A fitted model's guesses for materials that may not exist (not simulated directly):

ML-DFT (r2SCAN) run on cubic ScTa3N4 (Pm-3m) finished: atomisation energy per atom = 7.19 eV/atom
ML-DFT (r2SCAN) run on YPt2Zn4 (I4/mmm) finished: 13 component of the elastic stiffness tensor in Voigt notation = 95 GPa